1. Ni5Si [P-3m1], (21-30) surface: ML-DFT (r2SCAN) surface energy 2.23 J/m²
2. amorphous Ge19As24Sb7Te50: ML-r²SCAN+D3 (remark: a learned potential made the glass) formation energy 0.07 eV/atom
3. MnBi3Au3F18 [P2_1]: ML-hybrid DFT (HSE06) electronic permittivity 3.20
4. BiGaScO6 [P-31c]: ML-DFT (r2SCAN) shear modulus 58 GPa
5. N-terminated diamond (001) with a MoNi3 overlayer: ML-DFT (r2SCAN) interface energy 3.45 J/m²
6. Ti3V2N5 [P2/c]: ML-r²SCAN, from the Fermi surface mean plasma frequency 2.68 eV
7. K6Ta3Nb3O12(FeO3)4 [P-62m]: ML-HSE06, on the structure from r²SCAN electronic permittivity in HSE06 4.46
8. Ge (001) with a ZrTe3 overlayer: ML-r²SCAN with HSE06 band edges (remark: this method failed a lab check) electron barrier 0.48 eV
9. Na2As2HBr [R3m]: ML-HSE06+D3 predicted band gap 2.08 eV
10. SiZr2Te6 [P-3m1]: ML-rev-vdW-DF2 energy of formation -0.59 eV per atom
11. LiTaN2 [P6_3/mmc]: ML-DFT (r2SCAN) mean linear thermal expansion at 300 K 14.9 ppm/K
12. RuGa (100) [Pmma]: ML-DFT (r2SCAN) work function 4.71 eV